Approximate values: calculated results with some random noise added.

The entry for the ZnTe₀.₉₃₇₅Se₀.₀₆₂₅/Ga₀.₂₅In₀.₇₅As heterojunction on In₀.₇₅Ga₀.₂₅As(110) (remark: this method failed a lab check: barrier for electrons) records the approximate HSE06 + spin-orbit coupling conduction band offset E_c(second layer) − E_c(first layer) as about -1.4 eV.
Q: What is the approximate r²SCAN E(impurity at interface) − E(impurity in bulk Si) for an interfacial Mg_Ge or Mg_Si defect in the Si₀.₇₅Ge₀.₂₅/Si(001) heterostructure (1.69×10¹⁴/cm²) (remark: the alloy is an ordered stand-in)? A: about -0.3 eV.
Approximate HSE06 puts the binding energy E_b (positive = bound) for Fermi level at the valence band maximum for Al on Ga's site next to O on N's site in wurtzite GaN (P63mc) at 0.33 eV.
Approximate r²SCAN | Al₀.₂₅Ga₀.₇₅N on GaN(0001) with Cu incorporated interstitially at the interface (2.85×10¹⁴/cm²) | bulk-to-interface segregation energy ΔE_seg (Al₀.₂₅Ga₀.₇₅N bulk reference) | about 0.0 eV
At the approximate HSE06 + spin-orbit coupling level, the valence band offset E_v(first layer) − E_v(second layer) for the AlSb₀.₄₃₇₅As₀.₅₆₂₅/GaSb₀.₃₇₅As₀.₆₂₅ heterojunction on AlAs₀.₅₆₂₅Sb₀.₄₃₇₅(001) is about -0.49 eV.
The entry for the 2D heterostructure W₀.₇₅Mo₀.₂₅Te₂/MoSTe records the approximate r2SCAN+rVV10 with HSE06 band edges conduction band offset E_c(top layer) − E_c(bottom layer) as about -0.3 eV.
What does approximate HSE06 give for the bulk-to-interface segregation energy ΔE_seg (GaAs bulk reference) of H as an interstitial at the interface of Al0.25Ga0.75As on GaAs(001) (1.56×10¹⁴ per cm²)? -0.09 eV.
For Ge migration by the interstitial mechanism in Sc2O3 (Ia-3, bixbyite, charge +4), the migration barrier for 3D percolation at the approximate r²SCAN level of theory is about 1.8 eV.
Density functional theory with approximate r2SCAN+rVV10 with HSE06 band edges puts the valence band offset E_v(film) − E_v(substrate) for Rb₂O (111) deposited on hexagonal CdS (0001)A at about 0.2 eV.
Within approximate HSE06, the charge-state transition level (+/0) under the CBM for the C_N-O_N associate in h-BN comes to 4.35 eV.
Q: What is the approximate r2SCAN+rVV10 with HSE06 band edges valence band offset E_v(bottom layer) − E_v(top layer) for WS2 on PdSe2 (remark: this method failed a lab check: barrier for holes)? A: about -0.37 eV.
The approximate r²SCAN number for the highest transition-state energy among solute hops of Ta-vacancy-assisted migration of Ta-site Mg in rock-salt TaC (Fm-3m) (remark: The lowest form has the vacancy as far from the guest as the definition allows, so they may repel, and be kept together only by the definition) is 2.76 eV.
Result for the Hᵢ-Hᵢ associate in Si, approximate HSE06 level, binding energy E_b (positive = bound) for neutral pair from neutral constituents: 1.82 eV.
The approximate r²SCAN prediction for the upper-bound estimate of the three-dimensional migration energy barrier of Wᵢ diffusion in orthorhombic YF₃ (Pnma, +2 charge state, unpaired electrons: 2) is 2.31 eV.
The formation energy ΔE_f per vacancy obtained with approximate r²SCAN for Cu-vacancy-assisted migration of Cu-site Si in Cu is about 1.51 eV.
According to approximate HSE06, the metastable charge-state transition level (+/0) under the CBM for Mg on Cu's site next to Mg on Cu's site in Cu2O (Pn-3m) (remark: the host may rearrange around Mg_Cu–Mg_Cu(0)) equals 0.89 eV.
For the charge-state transition level (5+/4+) referenced to the VBM of the La_Hf-N_O associate in monoclinic HfO₂ (P2₁/c) (remark: La_Hf–N_O(+5) may not be converged; La_Hf–N_O(+4) may not be converged; the host may rearrange around La_Hf–N_O(+4)), approximate HSE06 yields 0.1 eV.
The value we adopt for the approximate r²SCAN formation energy ΔE_f per vacancy of Mo-vacancy-assisted migration of Mo-site Ga in Mo is 2.83 eV.
